Properties predicted by machine learning for real and hypothetical materials (not calculations)

* CsDySb2Te5 (Pna2_1): ML-r2SCAN + SOC valence-band spin-splitting coefficient α 0.4036 eV Å
* BiPSe4 (C2/c): ML-r2SCAN + SOC valence-band spin-splitting coefficient α 0.0000 eV Å